# Learned estimates of DFT results for possibly hypothetical materials (not first-principles results)

| crystal | method | remark | separation work [J/m²] |
|---|---|---|---|
| C54-structured TiSi₂ (010) with a Ce (001) overlayer | ML-r²SCAN+rVV10 | this method failed a lab check | 2.98 |